Estimates for ideal, clean interfaces

surrogate r2SCAN+rVV10 gives Co2Al9(001)/FeAs2(010) (remark: this method failed a lab check: work of separation) an ideal work of separation of 2.12 J/m².
surrogate r2SCAN+rVV10 gives Im-3m Fe(100) on Pa-3 RuTe2(100) (remark: this method failed a lab check: work of separation) an ideal work of separation of 1.98 J/m².
surrogate r2SCAN+rVV10 gives P-6m2 WC(10-10) on P4/mmm BaNb4O6(001) an ideal work of separation of 2.71 J/m².
surrogate r2SCAN+rVV10 predicts that ScAlN2(010) [wurtzite (10-10)]/HfGeO4(001) has an ideal work of separation of 1.79 J/m².
surrogate r2SCAN+rVV10 gives Pd5B2(100)/RbI(110) (remark: this method failed a lab check: work of separation) an ideal work of separation of 0.72 J/m².
surrogate r2SCAN+rVV10 predicts that AgInTe2(001)/MgO(100) has an ideal work of separation of 0.3 J/m².
surrogate r2SCAN+rVV10 predicts that PtCoO2(01-12)/MnPt(101) has an ideal work of separation of 2.59 J/m².
surrogate r2SCAN+rVV10 gives ZrPtGe(001)/Ir(100) an ideal work of separation of 4.59 J/m².
surrogate r2SCAN+rVV10 predicts that Fm-3m BaTe(100) on Pca21 HfO2(100) has an ideal work of separation of 0.94 J/m².
surrogate r2SCAN+rVV10 gives Nb3S4(11-20)/Bi(01-12) an ideal work of separation of 0.61 J/m².
surrogate r2SCAN+rVV10 predicts that WC(10-11)/Pd3Sn(110) has an ideal work of separation of 3.85 J/m².
surrogate r2SCAN+rVV10 predicts that P63/mmc LiNbO2(0001) on P-3m1 Ba5Nb4O15(0001) has an ideal work of separation of 1.98 J/m².
surrogate r2SCAN+rVV10 gives InI(010)/AlF3(01-12) an ideal work of separation of 0.2 J/m².
surrogate r2SCAN+rVV10 predicts that Bi2Te2Se(0001)/InGaO3(0001) has an ideal work of separation of 0.25 J/m².
surrogate r2SCAN+rVV10 gives Ca3PN(100)/SrCaGe(100) an ideal work of separation of 1.32 J/m².
surrogate r2SCAN+rVV10 predicts that RbSmS2(10-14)/InGaSb2(100) [zincblende (110)] has an ideal work of separation of 0.48 J/m².
surrogate r2SCAN+rVV10 gives P-6m2 WC(10-11) on P63/m PrBr3(10-10) (remark: this method failed a lab check: work of separation) an ideal work of separation of 0.86 J/m².
surrogate r2SCAN+rVV10 predicts that Ag(111) on top of Ta-ended Ta2N(0001) (remark: this method has passed no lab check, and failed one on pairs that react) has an ideal work of separation of 3.22 J/m².
surrogate r2SCAN+rVV10 gives BAs(100)/Na2HgO2(001) an ideal work of separation of 2.56 J/m².
surrogate r2SCAN+rVV10 gives Nb(110) on MoO2(−101) (tugarinovite structure) (remark: this method has passed no lab check, and failed one on pairs that react) an ideal work of separation of 3.35 J/m².
surrogate r2SCAN+rVV10 predicts that InTe(111)/Hf5Ge3(0001) has an ideal work of separation of 2.89 J/m².
surrogate r2SCAN+rVV10 predicts that F-43m AlSb(100) on Fm-3m PbS(110) has an ideal work of separation of 1.11 J/m².
surrogate r2SCAN+rVV10 predicts that Ti3Se4(10-10)/ZnO(10-10) (remark: this method failed a lab check: work of separation) has an ideal work of separation of 1.38 J/m².
surrogate r2SCAN+rVV10 gives Sc5Si3(0001)/NaHoS2(0001) (remark: this method failed a lab check: work of separation) an ideal work of separation of 1.58 J/m².